Q: What does ML-DFT-r2SCAN give for Y10IrSe8S in P-1?
A: The electrical resistivity at 300 K is 93 uOhm cm.